Surrogate-model predictions

YGa2 (11-20)/ruthenium aluminide (111) | ML-predicted r²SCAN+rVV10 | W_sep 4.46 J/m^2
AuSn (10-10)/IrGe (001) | ML-predicted r²SCAN+rVV10 | W_sep 2.16 J/m^2